Estimates, from a fitted model

ML-estimated melting point T_m [kelvins]:
P3Se5 = 610
barium strontium fluoride (Ba0.2Sr0.8F2) = 1600
cesium barium tantalum oxide (Cs2Ba3Ta4O14) = 1800
sodium praseodymium antimonide (Na3PrSb2) (P-3m1, #164) = 1300
Ga-Co compound Ga2Co = 1100
CuF = 870
rhenium antimonide (Re3Sb7) = 1500
lithium strontium fluoride (LiSrF3) = 1200
lithium selenide (LiSe) = 900
YNb = 1800
Cd4Hg2Te5Se = 1200
Cr-Ni compound CrNi (Pnma, #62) = 1700
Sc5C3 = 2200
LaGa3 (Fm-3m) = 1400
Sm26Ru8Ga9 (P4/mbm) = 1100
Ho-Ga compound Ho2Ga (I4/mcm, #140) = 1500